Machine-learning estimates, not calculations

Calculations on rhombohedral NaYS2(10-14) covered by tetragonal Sr2ZnN2(001) with ML-predicted r2SCAN+rVV10 yield a W_sep of 1.46 J m⁻².
With ML-predicted r2SCAN+rVV10, we obtain for orthorhombic perovskite BaTiO3(100) covered by tetragonal PrOBr(001) a W_sep of 0.47 J m⁻².
With ML-predicted r2SCAN+rVV10, we obtain for pyrochlore La2Sn2O7(100) covered by scheelite-type CaWO4(001) a W_sep of 0.85 J m⁻².
Calculations on tetragonal TeO2(110) covered by rhombohedral RbLuO2(10-14) with ML-predicted r2SCAN+rVV10 yield a W_sep of 1.31 J m⁻².
Calculations on orthorhombic Bi2SiO5(110) covered by cubic TaIr3(110) with ML-predicted r2SCAN+rVV10 (remark: this method failed a lab check: work of separation) yield a W_sep of 2.97 J m⁻².
With ML-predicted r2SCAN+rVV10, we obtain for cubic YbHg(110) covered by ζ-Fe2N-type V2C(110) a W_sep of 2.66 J m⁻².
Calculations on orthorhombic IrGe(001) covered by hexagonal SrPd5(0001) with ML-predicted r2SCAN+rVV10 yield a W_sep of 3.45 J m⁻².
Calculations on orthorhombic InSbS3(001) covered by orthorhombic SrSi6N8(010) with ML-predicted r2SCAN+rVV10 yield a W_sep of 0.67 J m⁻².
Calculations on CuAu(101) on Ti-terminated Ti2AlC(0001) with ML-predicted r2SCAN+rVV10 (remark: this method has passed no lab check, and failed one on pairs that react) yield a W_sep of 4.03 J m⁻².
Calculations on rhombohedral KSmS2(10-14) covered by rhombohedral LiRhO2(10-14) with ML-predicted r2SCAN+rVV10 yield a W_sep of 1.05 J m⁻².
With ML-predicted r2SCAN+rVV10, we obtain for orthorhombic BaBr2(100) covered by A15 W(100) (remark: this method failed a lab check: work of separation) a W_sep of 0.91 J m⁻².
Calculations on hexagonal GaN(11-20) covered by TiAl3-type NbGa3(112) with ML-predicted r2SCAN+rVV10 (remark: this method failed a lab check: work of separation) yield a W_sep of 2.16 J m⁻².
With ML-predicted r2SCAN+rVV10, we obtain for tetragonal Zr3GeO8(001) covered by face-centered cubic Pb(100) (remark: this method failed a lab check: work of separation) a W_sep of 0.51 J m⁻².
With ML-predicted r2SCAN+rVV10, we obtain for orthorhombic Si2N2O(110) covered by orthorhombic MgTi2O5(110) a W_sep of 2.07 J m⁻².
With ML-predicted r2SCAN+rVV10, we obtain for P4/mmm CoPt(100) on Pnma LaGaO3(001) (remark: this method failed a lab check: work of separation) a W_sep of 2.04 J m⁻².
With ML-predicted r2SCAN+rVV10, we obtain for orthorhombic TiGe2(111) covered by delafossite PtCoO2(0001) a W_sep of 4.65 J m⁻².